None of the values below was calculated or measured; each is a machine-learned estimate of what the named method would yield. Some random noise has been added.

In the case of the defect in diamond cubic silicon (Fd-3m, #227) made by adding interstitial Cl to a vacancy decorated with three In on adjacent substitutional sites (remark: all defects neutral), the stepwise interstitial binding energy from surrogate HSE06 hybrid DFT is 3.99 eV.
Here the Eb for neutral pair from neutral constituents (isolated defects minus complex) for a B interstitial defect next to a Ca substitutional on Si in zinc blende Si0.5Ge0.5 (chemically ordered alloy) is given by surrogate HSE06 hybrid DFT as 3.4 eV.
The surrogate HSE06 hybrid DFT data give the neutral-interstitial binding energy for Pd at an interstitial site bound to a dopant-vacancy complex of composition CV in diamond-cubic Ge (Fd-3m) as about 3.4 eV.
Within surrogate HSE06 hybrid DFT, the total neutral-cluster binding energy for the dopant-decorated vacancy Sb2As2V in diamond cubic Si (Fd-3m) comes to 6.8 eV.
For Cu at an interstitial site adjacent to Zn at an interstitial site (Cu<sub>i</sub>–Zn<sub>i</sub>) in Si-I, surrogate HSE06 hybrid DFT gives the binding energy (positive if they attract) (between neutral defects) as about 0.62 eV.
For the binding energy of the complex (neutral defects, energy released on pairing) for Ru on Ge's site next to interstitial F in zinc-blende SiGe (F-43m, an ordered alloy), the surrogate HSE06 hybrid DFT value is 0.6 eV.
As for Hf at the Si position complexed with interstitial Al in zinc-blende SiGe (F-43m, atomically ordered alloy), the pair binding energy (neutral defects, positive = bound) with surrogate HSE06 hybrid DFT comes out at 2.66 eV.
Surrogate HSE06 hybrid DFT puts the binding energy (positive if they attract) (between neutral defects) for Ru_Ge-Clᵢ in diamond-cubic germanium at about 0.7 eV.
